These calculated values have been blurred a little, so none is exact.

In the case of the Mg-Mg pair (Mg_B–Mg_B) in c-boron nitride, the binding energy Eb (positive if bound) for Fermi level at the valence band maximum from approximate HSE is about -0.10 eV.
The entry for the O-B pair (O_C–B_C) in 4H-silicon carbide records the approximate r²SCAN lowest energy found at a separation of 4.35 Å relative to the nearest-neighbor pair (charge state +1) as about 0.61 eV.
System: Ru migration by the vacancy mechanism in Ti (P63/mmc, hcp, on Ti's site, paired with a vacancy of Ti); functional: approximate r²SCAN; vacancy formation energy (VFE): about 2.8 eV.
The approximate r²SCAN functional places the migration barrier in all three dimensions for As migration by the interstitial mechanism in Y3Al5O12 (Ia-3d, garnet, charge -1) (remark: In r2SCAN a form with the displaced host atom further from the guest, or the host further rearranged, lies up to 0.4 eV below the lowest compact form; The lowest form's or the saddle's largest moves, in the smaller cell and then in HSE06, add up to over 0.8 Å, so HSE06's value is less sure) at 0.9 eV.
Based on approximate HSE, the binding energy Eb (positive if bound) for (O_N–O_N)^{0} formed from O_N^{+} + O_N^{+} + 2 e⁻ for the O-O pair (O_N–O_N) in wurtzite gallium nitride is estimated at -0.10 eV.
The entry for the 2D heterostructure W0.5Mo0.5Te2/MoSe2 (remark: this method failed a lab check: barrier for holes) records the approximate r2SCAN+rVV10 with HSE06 band edges valence band offset (MoSe2 relative to Mo0.5W0.5Te2) as -0.8 eV.
The approximate r2SCAN with hybrid band edges result for the conduction band offset (CBO, Ge0.5Si0.5O1.22N0.52 minus 4H-SiC) of the interface between a-Ge0.5Si0.5O1.22N0.52 and 4H-SiC (remark: a learned potential made the glass; this method failed a lab check: barrier for electrons) is about 1.5 eV.
The table lists the approximate r²SCAN energy barrier for migration along [0 1 0] for diffusion of the Al_Ga-V_Ga complex in Ga2O3 (gallium oxide) (C2/m, β-phase, triply negative) (remark: r2SCAN's barrier changed by -0.31 eV from the smaller supercell to the larger, so it may not be converged in the cell's size) as about 2.46 eV.
Approximate r2SCAN+rVV10 with HSE06 band edges predicts the valence band offset (MnS relative to Sb2Se3) for the cubic MnS(100)/orthorhombic Sb2Se3(101) interface to be 1.1 eV.
Q: What is the approximate r²SCAN energy for Si-site substitution in the sixth atomic plane of Si with respect to the main interfacial site for B_Ge or B_Si at the Ge/Si(001) interface (1.69×10¹⁴ per cm²)? A: about 0.32 eV.
Within the approximate HSE approximation, the segregation energy from bulk In0.25Ga0.75N for Sb in place of N at the interface of In0.25Ga0.75N on GaN(0001) (2.85×10¹⁴ per cm²) takes the value -0.09 eV.
Density functional theory with approximate r²SCAN puts the free energy of solute segregation to grain boundaries for vanadium-doped Al at 850 K at about -0.12 eV.
We consider Au on Si's site next to Te on Si's site in diamond cubic Si (Fd-3m), for which the approximate HSE binding energy Eb (positive if bound) for (Au_Si–Te_Si)^{-} formed from Au_Si^{-} + Te_Si^{0} is 2.02 eV.
This section concerns As for Si in the film (site 8, with 6 Ti and 2 Si as neighbours) at a contact of amorphous Ti0.62Si0.38 on Si, sample 1, whose change in electron barrier height (ΔΦB,n) in approximate HSE06 (VASP, unrelaxed, k points: 4) is about -0.03 eV.
For the energy barrier for migration along [0 0 1] for C_i diffusion in Si2N2O (disilicon dinitride oxide) (Cmc21, orthorhombic, doubly negative), the approximate r²SCAN value is 2.20 eV.
Approximate r²SCAN | diffusion of the Be_Ga-V_Ga complex in Ga2O3 (gallium oxide) (C2/m, β-phase, net charge -4) (remark: The guest and the vacancy have formal charges of one sign, so they may repel, and be kept together only by the definition) | highest TS energy among impurity hops | about 1.8 eV
Applied to the Ga dopant occupying Si site 1 in layer 4 of an amorphous Ti0.33(Si,Ge)0.67 contact to Si0.5Ge0.5 (1 Ge and 3 Si nearest neighbors, sample 2), approximate r2SCAN (VASP, unrelaxed, k points: 4) gives the change in electron barrier height (ΔΦB,n) as 0.5 eV.
